Estimates for ideal, clean interfaces

hexagonal titanium(0001)/cubic PdCu$_3$(111)
functional: surrogate r²SCAN+rVV10
work of separation: 4.31 J/m²

anti-CdI2-type tantalum hemicarbide (01−12)–scandium(0001) interface
functional: surrogate r²SCAN+rVV10
remark: this method has passed no lab check, and failed one on pairs that react
work of separation: 3.62 J/m²

cubic silver hexafluoroantimonate (110)/tetragonal manganese(II) fluoride (100)
functional: surrogate r²SCAN+rVV10
work of separation: 0.47 J/m²

hexagonal nickel nitride (0001)/rhombohedral Pt$_3$Te$_4$(0001)
functional: surrogate r²SCAN+rVV10
work of separation: 2.12 J/m²